Surrogate-model predictions

ordered Hf<sub>0.5</sub>Zr<sub>0.5</sub>O<sub>2</sub> [Pc, No. 7], C at an interstitial site complexed with Si incorporated on the Hf sublattice (C<sub>i</sub>–Si<sub>Hf</sub>), ordered alloy by ML-predicted HSE06 (remark: shallow levels aren't counted) -> (4+/2+) level relative to the valence band maximum 2.91 eV
quartz (silicon dioxide) [P3<sub>2</sub>21, No. 154], Li incorporated on the Si sublattice complexed with Al incorporated on the Si sublattice (Li<sub>Si</sub>–Al<sub>Si</sub>) by ML-predicted HSE06 (remark: shallow levels aren't counted) -> (3-/4-) level relative to the valence band maximum 5.43 eV
baddeleyite (zirconium oxide), Nb incorporated on the Zr sublattice complexed with Nb incorporated on the Zr sublattice (Nb<sub>Zr</sub>–Nb<sub>Zr</sub>) by surrogate HSE06 (remark: shallow levels aren't counted) -> (2+/+) level relative to the valence band maximum 3.6 eV
AlN (aluminium nitride), Co at an interstitial site complexed with C incorporated on the Al sublattice (Co<sub>i</sub>–C<sub>Al</sub>) by ML-estimated HSE06 (remark: shallow levels aren't counted) -> (0/-) level relative to the valence band maximum 4.24 eV
cubic indium sesquioxide, Fe incorporated on the In sublattice complexed with C incorporated on the In sublattice (Fe<sub>In</sub>–C<sub>In</sub>) by ML-predicted HSE06 (remark: shallow levels aren't counted) -> (2+/+) level relative to the valence band maximum 0.6 eV
baddeleyite-type hafnium dioxide, Ni at an interstitial site complexed with Ta incorporated on the Hf sublattice (Ni<sub>i</sub>–Ta<sub>Hf</sub>) by ML-HSE06 (remark: shallow levels aren't counted) -> (2+/+) level relative to the valence band maximum 2.91 eV
4H-SiC [P63mc], Nb on C's site next to P on Si's site by ML-predicted HSE06 (remark: shallow levels aren't counted) -> (2+/+) level relative to the valence band maximum 1.78 eV
Si (elemental silicon), Li at an interstitial site complexed with H at an interstitial site (Li<sub>i</sub>–H<sub>i</sub>) by surrogate HSE06 (remark: shallow levels aren't counted) -> (2+/0) level relative to the valence band maximum 0.09 eV